{"compound": "Mg11Zn2Mn7Si10O40", "space_group": "R-3m, no. 166", "method": "ML-r2SCANh", "estimated minimum vertical gap between the valence and conduction bands [eV]": 3.6}
{"compound": "Ho3Mg3Zn8", "space_group": "Immm", "method": "ML-r2SCAN", "average elastic wave velocity v_m [km/s]": 2.7}
{"compound": "Na3La2(BO3)3", "space_group": "Amm2, no. 38", "method": "ML-HSE06", "α_el [Å³ per formula unit]": 19}
{"compound": "Y11Mg9Ag4", "space_group": "Cmmm, no. 65", "method": "ML-r2SCAN", "R(633 nm) [%]": 56}
{"compound": "Ta5TiIr16Au21F21", "space_group": "R-3m", "method": "ML-r2SCAN", "abs. cross section per particle volume (small sphere in water, 700–1350 nm) [μm²/μm³]": 5.1}
{"compound": "Sr2BiFeS5", "space_group": "Pnma, no. 62", "system": "calculated at 300 K", "method": "ML-r2SCAN+rVV10", "median group velocity v_g of the heat carriers [km/s]": 2.0}
{"compound": "YbNi6Ta4", "space_group": "P-6m2, no. 187", "method": "ML-r2SCAN", "mean atomic volume [Å^3/atom]": 15}
{"compound": "Y3RhSe", "space_group": "Pnnm", "method": "ML-r2SCAN+rVV10", "interband contribution to ε_2 at 1.25 eV": 20}